Estimated by a model fitted to DFT

We ran estimated HSE06 on a Zr_B substitution beside Na replacing a B atom in BN (space group F-43m) and found that its binding energy (positive if they attract) (Na_B(-1) + Zr_B(+1) → Na_B–Zr_B(0)) is 1.65 eV.
When a single O interstitial and the Ca_Hf substitutional defect on neighbouring sites in HfZrO4 (space group Pc) (an ordered alloy) is calculated with surrogate HSE06, the binding energy (Fermi level at the host's own trapped hole's level) is 1.3 eV.
When the B_In-P_In pair in zinc-blende InP is calculated with ML-estimated HSE06, the Fermi-level-dependent binding energy at the conduction band's bottom is 0.22 eV.
When the +1 state of Co on interstitial sites in cuprite Cu2O is calculated with surrogate r2SCAN, the migration barrier is 0.64 eV.